Crystal & Functional & Remark & Mass density [g/cm^3] \\
\hline
a-Al$_{45}$Te$_{21}$Ga$_{17}$Sb$_{17}$ & ML-r2SCAN+rVV10 & a learned potential made the glass & 4.7 \\